Machine-learning estimates, not calculations

* θ-Al2O3 (C2/m), Fe on Al's site next to Sb on Al's site: ML-predicted HSE06 binding energy (positive if they attract) (between neutral defects) 0.54 eV
* 4H-SiC, complex of Fe at an interstitial site and Fe at an interstitial site: estimated HSE06 binding energy (positive if they attract) (Fe_i(0) + Fe_i(+1) → Fe_i–Fe_i(+1)) 0.6 eV
* monoclinic HfO2 (P21/c), Si on Hf's site next to interstitial Mn: surrogate HSE06 binding energy (positive if they attract) (Si_Hf(-1) + Mn_i(-1) → Si_Hf–Mn_i(-2)) 1.03 eV
* zincblende Si0.5Ge0.5 (F-43m), complex of P incorporated on the Si sublattice and Bi incorporated on the Ge sublattice, an ordered alloy: ML-HSE06 binding energy (positive if they attract) (between neutral defects) 0.5 eV
* tetragonal ZrO2, Ni interstitial migration, 2+ charge state: ML-estimated r2SCAN migration barrier 2.27 eV
* bulk 2H-MoS2, I interstitial migration, 1+ charge state: ML-predicted r2SCAN migration barrier 0.71 eV
* rutile (TiO2), complex of Nb incorporated on the Ti sublattice and Be incorporated on the Ti sublattice: surrogate HSE06 (remark: shallow levels aren't counted) transition level above valence band (+1/-1) 0.63 eV
* wurtzite GaN, complex of H at an interstitial site and Ba incorporated on the Ga sublattice: estimated HSE06 binding energy (positive if they attract) (between neutral defects) 3.73 eV
* B1 MgO, complex of Na at an interstitial site and Al incorporated on the Mg sublattice: surrogate HSE06 binding energy (positive if they attract) (between neutral defects) 0.06 eV
* diamond cubic Si (Fd-3m), Pd on Si's site next to interstitial vanadium (V, which isn't a vacancy): ML-predicted HSE06 (remark: shallow levels aren't counted) transition level above valence band (+1/0) 0.64 eV
* wurtzite ZnO (P63mc), complex of Li at an interstitial site and the Zn vacancy: surrogate HSE06 binding energy (positive if they attract) (between neutral defects) 3.62 eV
* cubic Y2O3, complex of Sn incorporated on the Y sublattice and Ge incorporated on the Y sublattice: ML-predicted HSE06 binding energy (positive if they attract) (Ge_Y(-1) + Sn_Y(-1) → Ge_Y–Sn_Y(-2)) 0.25 eV
* C (Fd-3m), complex of Cu at an interstitial site and a Sn substitutional: surrogate HSE06 (remark: shallow levels aren't counted) transition level below conduction band (0/-1) 1.23 eV
* tungstenite (WS2) (P63/mmc), complex of Te incorporated on the S sublattice and Ta incorporated on the W sublattice: ML-predicted HSE06 binding energy (positive if they attract) (Ta_W(-1) + Te_S(0) → Ta_W–Te_S(-1)) -0.05 eV
* w-AlN, complex of Sn incorporated on the Al sublattice and As incorporated on the Al sublattice: ML-estimated HSE06 (remark: shallow levels aren't counted) transition level above valence band (+1/-1) 4.21 eV
* ordered Hf0.5Zr0.5O2 (Pc), complex of As incorporated on the O sublattice and Al incorporated on the Hf sublattice, an ordered alloy: ML-predicted HSE06 (remark: shallow levels aren't counted) transition level above valence band (+2/0) 2.69 eV